Neural-network predictions for real and hypothetical materials (not calculations):

ML-DFT (r2SCAN) run on tetragonal AlBeScSe₄ (I4₁/amd), (001) slab finished: γ_surf = 0.4 J m-2